Surrogate-model predictions

compound  space group  case  method  migration barrier [eV]
bixbyite Sc₂O₃  -  diffusion of interstitial Ge, +2 charge state  surrogate HSE06  1.68
Y2O3  Ia-3  P migration by the interstitial mechanism, bixbyite, charge +5  estimated r²SCAN  2.6
monoclinic ZrO₂  -  diffusion of interstitial Na, +1 charge state  ML-predicted r²SCAN  2.36
SnO2  P42/mnm  Br migration by the vacancy mechanism, rutile, on O's site, paired with a vacancy of O, charge +1  ML-predicted r²SCAN  3.12
zinc blende ZnTe  -  Te-vacancy-assisted migration of Te-site F, +1 charge state  ML-HSE06  2.12
zinc blende AlAs  -  diffusion of interstitial N, +1 charge state  surrogate r²SCAN  1.62
BAs  F-43m  Si migration by the interstitial mechanism, zinc-blende, charge 0  surrogate r²SCAN  1.19
SiO2  P3221  Re migration by the interstitial mechanism, α-quartz, charge 0  ML-predicted r²SCAN  1.19
zinc blende ZnS  -  diffusion of interstitial Te, +1 charge state  ML-estimated r²SCAN  0.79
zinc blende CdTe  -  Cd-vacancy-assisted migration of Cd-site W, neutral  surrogate r²SCAN  1.71
β-Ga₂O₃  -  diffusion of interstitial He, +2 charge state  ML-estimated r²SCAN  0.91
wurtzite BeO  -  Be-vacancy-assisted migration of Be-site Ta, +1 charge state  surrogate r²SCAN  2.75
wurtzite ZnO  -  diffusion of interstitial Ti, +2 charge state  estimated r²SCAN  1.13
ordered zinc blende In₀.₅Ga₀.₅As  -  diffusion of interstitial Ru, +1 charge state  surrogate HSE06  0.61
θ-Al₂O₃  -  diffusion of interstitial Fe, neutral  estimated r²SCAN  0.2
GaP  F-43m  N migration by the interstitial mechanism, zinc-blende, charge -1  ML-predicted HSE06  1.58